Estimated by a model fitted to DFT

Pnma Ni3B(010) on R-3m Bi(0001)
functional: estimated r²SCAN+rVV10
work of separation: 2.15 J m⁻²

cubic V3Ge(100)/rhombohedral InSe(0001)
functional: estimated r²SCAN+rVV10
remark: this method failed a lab check: work of separation
work of separation: 1.81 J m⁻²